Surrogate-model predictions

wurtzite AlN (space group P63mc), B on Al's site next to interstitial vanadium (V, which isn't a vacancy) by ML-hybrid DFT (HSE06) → complex binding energy (energy released on pairing) for B_Al[0] + vanadiumᵢ[2+] -> (B_Al–vanadiumᵢ)[2+] 1.21 eV
monoclinic HfO2 (space group P21/c), Zr atom occupying a Hf site paired with an extra, interstitial Na atom by ML-estimated HSE06 → binding energy evaluated at mid-gap 0.04 eV
3C-SiC, P_Si-Sb_Si pair by ML-predicted HSE06 → binding energy for all-neutral constituents -0.44 eV
rutile GeO2, complex of Mg at a site normally held by Ge and Na at an interstitial site at nearest-neighbour separation by estimated HSE06 → charge-conserving binding energy for Mg_Ge(-2) + Na_i(+1) → Mg_Ge–Na_i(-1) 1.15 eV
A-type La2O3, nearest-neighbor pair of tin on the lanthanum site and arsenic substituting for oxygen by ML-predicted HSE06 → complex binding energy, As_O(-1) + Sn_La(+1) → As_O–Sn_La(0) 1.54 eV
monoclinic ZrO2, complex of a Nb_Zr substitution and a Nb_Zr substitution by surrogate HSE06 → binding energy (positive if they attract) (Nb_Zr(+1) + Nb_Zr(+1) → Nb_Zr–Nb_Zr(+2)) -0.08 eV
diamond cubic Si (space group Fd-3m), complex of a P atom occupying a Si site and a Co_i interstitial by ML-estimated HSE06 → energy gain upon P_Si(+1) + Co_i(0) + e⁻ → P_Si–Co_i(0) 0.24 eV
diamond, Ga_C-N_C pair by ML-HSE06 → fixed-charge binding energy for Ga_C(-1) + N_C(0) → Ga_C–N_C(-1) 1.66 eV
wurtzite GaN (space group P63mc), nearest-neighbor pair of a Li interstitial and K on the Ga site by ML-estimated HSE06 → neutral-state association energy 3.08 eV
HfZrO4 (space group Pc), complex of La substituting for Zr and substitutional Si on the Zr sublattice, an ordered alloy by ML-HSE06 → charge-conserving binding energy for La_Zr(0) + Si_Zr(+1) → La_Zr–Si_Zr(+1) 0.64 eV
wurtzite ZnO, 1NN complex of the Cl interstitial with a single Ca atom replacing Zn by ML-predicted HSE06 → binding energy (Fermi level at mid-gap) 0.22 eV
β-Ga2O3 (space group C2/m), C at an O site paired with Mo replacing a Ga atom by ML-predicted HSE06 → binding energy with pair and constituents neutral 0.9 eV